cubic Zn₂Ni₂₀MoB₆ (Fm-3m) / ML-r²SCAN / unscreened Drude plasma energy: 2.44 eV